SrAu4Bi in F-43m
functional: ML-r2SCAN
ħω_p: 3.60 eV

As2IrNi in P-3m1
functional: ML-r2SCAN
E_f: -0.26 eV atom⁻¹

Ge (110)–YB2 interface
functional: ML-r2SCAN with HSE06 band edges
remark: this method failed a lab check
Schottky barrier height for electrons: 0.54 eV

Sb8Se7 in P-3m1
functional: ML-r2SCAN+rVV10
remark: without LO-TO splitting
ω_max(Γ): 204 cm-1